Task: estimate the ML-r²SCAN+rVV10 with HSE06 band edges result for the SnSe monolayer/1T-TaS2 interface (remark: this method failed a lab check).
Answer: n-type SBH 1.5 eV

Q: What does ML-r²SCAN+rVV10 with HSE06 band edges give for monolayer ZrS3 on Nb2CS2 (remark: this method failed a lab check)?
A: The n-type SBH is 1.0 eV.